ML-r2SCAN+U gives MoO$_2$H (Pnma) a magnetisation of 0.00 T. ML-DFT (r2SCAN) gives Be$_6$RhNi (Fm$\bar{3}$m) a magnetisation of 0.06 T. ML-r2SCAN+U predicts that AgMnSb$_2$O$_8$ (C2/m) has a magnetisation of 0.03 T. ML-DFT (r2SCAN) predicts that Y6MnBi2 (P-62m) has a magnetisation of 0.05 T.